{"formula": "SrO", "sg": "P6222", "case": "O vacancy", "xc": "ML-HSE", "remark": "further charges may be stable", "transition level ε(0/-) measured from the VBM [eV]": 4.59}
{"formula": "Zn4BeS5", "sg": "#1", "xc": "ML-r²SCAN", "remark": "without LO-TO splitting", "top zone-centre optical mode [cm^-1]": 533}
{"formula": "bilayer InSiSe3", "xc": "ML-r2SCAN+rVV10", "remark": "this method failed a lab check", "work of separation [J m⁻²]": 0.251}
{"formula": "In2GaAs3", "sg": "#36", "xc": "ML-HSE", "estimated E_gap [eV]": 0.72}
{"formula": "TiFeP2Pb3W2O16", "sg": "#187", "xc": "ML-r2SCAN+U", "remark": "without LO-TO splitting", "top zone-centre optical mode [cm^-1]": 1092}
{"formula": "Pd6Pt2Bi", "sg": "#12", "xc": "ML-r²SCAN", "heat of formation [eV/atom]": -0.11}
{"formula": "Pd9PtAu2", "sg": "#123", "xc": "ML-r²SCAN", "α_V/3 at 300 K [10⁻⁶/K]": 12.1}
{"formula": "Sr2MoO5", "sg": "Pnma", "case": "neutral O vacancy, O-rich", "xc": "ML-r²SCAN", "defect formation energy [eV]": 4.18}
{"formula": "KAg2NbSe4", "sg": "#40", "case": "Ta_Nb", "xc": "an ML model of the study of a defect (r2SCAN+rVV10, against HSE06's band edges, with one trapped carrier's self-interaction removed)", "remark": "further charges may be stable", "defect formation energy for a midgap Fermi level, minimized over the allowed atomic chemical potentials [eV]": 0.07}
{"formula": "β-Al0.5In0.25Ga1.25O3/β-Al1.25Ga0.75O3 on β-Al0.5Ga1.5O3(010)", "xc": "an ML model of a dielectric-dependent hybrid+SOC", "remark": "this method failed a lab check", "valence band offset (first layer relative to the second layer) [eV]": 0.19}
{"formula": "Sr2MgCu3", "sg": "#164", "xc": "ML-r²SCAN", "Drude plasma energy ħΩ_p [eV]": 4.26}
{"formula": "amorphous W52Si29Ga19 oxide", "xc": "ML-r2SCAN+rVV10", "remark": "a learned potential made the glass", "E [GPa]": 40.4}
{"formula": "NdZn", "sg": "Pm-3m", "case": "(110) surface", "xc": "ML-RPBE", "*OH adsorption energy ΔE from RPBE [eV]": -1.71}
{"formula": "AgGaTe2", "sg": "I-42d", "case": "Sr on Ag's site", "xc": "ML-DD-RSH-CAM", "remark": "further charges may be stable", "transition level ε(+/0) measured from the VBM [eV]": 1.46}
{"formula": "Ca4NiO6", "sg": "#167", "xc": "ML-r2SCAN+U", "hole effective mass [mₑ]": 3.18}
{"formula": "barium tritelluride", "sg": "#113", "case": "Sb_Te", "xc": "ML-DD-RSH-CAM", "remark": "further charges may be stable", "transition level ε(0/-) measured from the VBM [eV]": 0.59}
{"formula": "Rb2V2WTeO12", "sg": "#5", "xc": "ML-r2SCAN+U", "heat of formation [eV/atom]": -2.13}
{"formula": "NiCu", "sg": "P4/mmm", "case": "(101) surface", "xc": "ML-r²SCAN", "work function Φ [eV]": 4.97}
{"formula": "In6Sc7", "sg": "#166", "xc": "ML-r2SCAN+rVV10", "heat of formation [eV/atom]": -0.45}
{"formula": "BaCe2Tl6SnBr16", "sg": "#10", "xc": "ML-r2SCAN+U+rVV10", "G [GPa]": 7.3}
{"formula": "Sn5Te2S10", "sg": "#180", "case": "carriers: both", "xc": "ML-HSE06 with spin-orbit coupling where it matters, averaged at 300 K, over all directions", "HSE06 mean hole effective mass m_h* [mₑ]": 1.29}
{"formula": "P-3m1 TiS2(0001) on Fm-3m HfO2(111)", "xc": "ML-r2SCAN+rVV10", "remark": "this method failed a lab check", "work of separation [J m⁻²]": 0.40}
{"formula": "hafnium", "sg": "#194", "case": "Ru at infinite dilution", "xc": "ML-r²SCAN", "enthalpy of solution from the pure element [eV]": 0.50}
{"formula": "GaFeO3(001)", "sg": "#62", "xc": "ML-r²SCAN", "surface energy γ [J m⁻²]": 1.06}
{"formula": "AuAlSi2As4", "sg": "Pc", "case": "(010) surface", "xc": "ML-r²SCAN", "E_vac − E_VBM [eV]": 5.14}
{"formula": "CsTa(PO4)2(001)", "sg": "#12", "case": "from the bulk band edges", "xc": "ML-r²SCAN", "E_vac − E_VBM [eV]": 5.75}
{"formula": "GeTe", "sg": "Pnma", "case": "(101) surface, from the bulk band edges", "xc": "ML-HSE", "E_vac − E_VBM [eV]": 4.64}
{"formula": "IrGe/SiGe(110) Schottky junction", "xc": "ML-r²SCAN", "interfacial energy σ [J m⁻²]": 0.45}
{"formula": "Sc4CdZn3", "sg": "P4/mmm", "xc": "ML-r²SCAN", "bulk resistivity at room temperature [μΩ cm]": 29.5}
{"formula": "F-43m NdPdBi(110) on Fm-3m SnTe(100)", "xc": "ML-r2SCAN+rVV10", "remark": "this method failed a lab check", "work of separation [J m⁻²]": 1.11}
{"formula": "TlLa3O6", "sg": "#148", "xc": "ML-r²SCAN", "heat of formation [eV/atom]": -2.96}
{"formula": "Y2CuC", "sg": "P63/mmc", "case": "Cu migration by the vacancy mechanism, path: the easiest", "xc": "ML-r2SCAN on a learned potential's paths", "migration barrier [eV]": 0.74}